According to ML-r²SCAN, NaO7P2RbZn (Pna2_1) has an energy of formation of -2.36 eV per atom.
According to ML-HSE, lithium uranium oxide (Li2UO3) (P-4m2) has an electronic permittivity of 4.00.
According to ML-r²SCAN, the (001) surface of copper beryllium tin sulfide (Cu2BeSnS4) (I-42m) (from the bulk band edges) has an ionization potential of 4.68 eV.
At the ML-r2SCAN, quasi-harmonic to first order level, scandium hafnium selenide (ScHf4Se8) (C2) shows a mean linear thermal expansion at 300 K by r2SCAN of 10.8 10⁻⁶/K.